Machine-learning estimates for materials that may not exist (not first-principles results)

Compound; Space group; System; Method; Result
Li4Pd; C2/m; (110) surface; ML-RPBE; RPBE-calculated hydrogen adsorption energy ΔE_H* -0.42 eV
DyNiC2(001) surface; P4/nmm, No. 129; -; ML-DFT-r2SCAN; *OOH adsorption energy ΔE from r2SCAN 1.89 eV
ThNi5B3(113) surface; Cmcm, No. 63; -; an ML model of the study of adsorption in HSE06+D4 (starting from r2SCAN's structures); H adsorption energy (HSE06+D4) -0.95 eV
SmAgAu(10-11) surface; P3m1, No. 156; -; ML-DFT-r2SCAN; r²SCAN ΔE_ads(H) -0.38 eV
CsMgBi(01-12) surface; P3m1, No. 156; -; ML-RPBE; NH2 adsorption energy (RPBE) -0.05 eV
SrMgAgZn; R3m; (11-26) surface; ML-RPBE; RPBE-calculated oxygen adsorption energy ΔE_O* -1.70 eV
W4MnSi2(100) surface; P2_1/m, No. 11; -; an ML model of the study of adsorption in HSE06 (starting from r2SCAN+rVV10's structures); HSE06-calculated carbon adsorption energy ΔE_C 1.76 eV
Ta3Au2N(310) surface; P4_132, No. 213; -; ML-RPBE; OOH adsorption energy (RPBE) 1.78 eV
ordered Hf0.5Zr0.5Sn2(131) surface; Amm2, No. 38; -; ML-RPBE; RPBE-calculated hydrogen adsorption energy ΔE_H* -0.26 eV
Hf2RhPt9; P4/mmm; (114) surface; ML-RPBE; RPBE-calculated hydrogen adsorption energy ΔE_H* -0.51 eV
AsTeO4Br(101) surface; P2_1/m, No. 11; -; an ML model of the study of adsorption in HSE06 (starting from r2SCAN's structures); HSE06 adsorption energy of OH 2.09 eV
Co2CuGe3(0001) surface; P6_3/mcm, No. 193; -; an ML model of the study of adsorption in HSE06 (starting from r2SCAN's structures); HSE06-calculated hydrogen adsorption energy ΔE_H -0.47 eV
La6Ag2CN(21-1) surface; P2_1/c, No. 14; -; ML-RPBE; CO adsorption energy (RPBE) -2.04 eV
Y8Rh5C12(100) surface; C2/m, No. 12; -; ML-DFT-r2SCAN; r²SCAN ΔE_ads(H) -0.80 eV
Ca4Al3CrSiBO14; P1; (001) surface; ML-DFT-r2SCAN; r²SCAN ΔE_ads(H) -0.80 eV
ZrSn2O6(110) surface; P4_2/mnm, No. 136; -; an ML model of the study of adsorption in HSE06+D4 (starting from r2SCAN's structures); OH adsorption energy (HSE06+D4) 1.01 eV